Estimated by a model fitted to DFT

We ran ML-r2SCAN+rVV10 on Pm-3m RbCaF3(100) on F-43m SiC(110) and found that its work of separation is 1.46 J m-2.
We ran ML-r2SCAN+rVV10 on Pm-3m NbIr3(100) on Pca2_1 PtGeSe(010) (remark: this method failed a lab check: work of separation) and found that its work of separation is 2.71 J m-2.
When I4/mmm TiH2(101) on P-3m1 Ba3MgNb2O9(01-11) is calculated with ML-r2SCAN+rVV10 (remark: this method failed a lab check: work of separation), the work of separation is 1.17 J m-2.
When P6_3/m Si3N4(10-10) on P-3m1 MgBe2N2(0001) is calculated with ML-r2SCAN+rVV10, the work of separation is 2.66 J m-2.
When Pnma LaInO3(110) on Cmcm Ta3N5(110) is calculated with ML-r2SCAN+rVV10, the work of separation is 2.02 J m-2.
We ran ML-r2SCAN+rVV10 on P6/mmm MgB2(10-10) on Im-3m Na(110) and found that its work of separation is 1.47 J m-2.
We ran ML-r2SCAN+rVV10 on P-31m PbSb2O6(10-11) on Pnma BaI2(101) and found that its work of separation is 0.66 J m-2.
We ran ML-r2SCAN+rVV10 on P6_3/mcm Hf5Si3(10-11) on Fm-3m Au(110) and found that its work of separation is 3.76 J m-2.
We ran ML-r2SCAN+rVV10 on Fd-3m Si(111) on P213 OsSi(100) and found that its work of separation is 3.59 J m-2.
When Fd-3m YIr2(110) on P4_2/mnm MoO2(100) is calculated with ML-r2SCAN+rVV10, the work of separation is 2.7 J m-2.
When P6/mmm TiB2(10-11) on P4_12_12 TeO2(101) is calculated with ML-r2SCAN+rVV10 (remark: this method failed a lab check: work of separation), the work of separation is 1.79 J m-2.
When I4_1md TaAs(101) on P2_1/m Ir4Si5(001) is calculated with ML-r2SCAN+rVV10, the work of separation is 3.02 J m-2.
We ran ML-r2SCAN+rVV10 on P6_3/mmc Dy(0001) on Fm-3m PtIn2(110) and found that its work of separation is 2.65 J m-2.
We ran ML-r2SCAN+rVV10 on Fm-3m Ag(100) on P-43m Cu3NbSe4(100) (remark: this method failed a lab check: work of separation) and found that its work of separation is 1.05 J m-2.
We ran ML-r2SCAN+rVV10 on P4/mmm MnPd(110) on Pbcn W2C(010) and found that its work of separation is 3.88 J m-2.
When P6/mmm YB2(10-10) on P4mm PbTiO3(100) is calculated with ML-r2SCAN+rVV10 (remark: this method failed a lab check: work of separation), the work of separation is 3.07 J m-2.
We ran ML-r2SCAN+rVV10 on R-3m B6As(01-12) on Fm-3m CaF2(110) and found that its work of separation is 1.16 J m-2.
We ran ML-r2SCAN+rVV10 on P63/mmc LaSeF(0001) on Pnma BaCu2Se2(101) and found that its work of separation is 1.11 J m-2.
We ran ML-r2SCAN+rVV10 on Fm-3m HfB12(111) on P-62m TaN(10-10) and found that its work of separation is 5.15 J m-2.
When I4/mmm SnF4(001) on Fm-3m NaCl(100) is calculated with ML-r2SCAN+rVV10, the work of separation is 0.28 J m-2.
We ran ML-r2SCAN+rVV10 on P6_3/mmc Ta3AlC2(0001) on I4/mmm Hf3Te2(001) and found that its work of separation is 1.71 J m-2.
We ran ML-r2SCAN+rVV10 on Pm-3n V3Sn(100) on P63/mmc AuSn(10-11) and found that its work of separation is 2.64 J m-2.
When P6_3/mmc Ti(0001) on R-3c NdAlO3(0001) is calculated with ML-r2SCAN+rVV10 (remark: this method failed a lab check: work of separation), the work of separation is 2.53 J m-2.
When the HfC(110)–Pb(001) interface is calculated with ML-r2SCAN+rVV10 (remark: this method has passed no lab check, and failed one on pairs that react), the work of separation is 2.16 J m-2.